VRh6Zn (P4/mmm) by ML-DFT-r2SCAN => P-wave velocity VP 6.04 km/s
Ag1 Cl6 Ir1 (R-3) by ML-DFT-r2SCAN => P-wave velocity VP 2.63 km/s
Ge3Bi2Sb6 (R-3m) by ML-r²SCAN+rVV10 => P-wave velocity VP 3.24 km/s
Tl3VCl7 (Cm) by ML-r²SCAN+U => P-wave velocity VP 2.35 km/s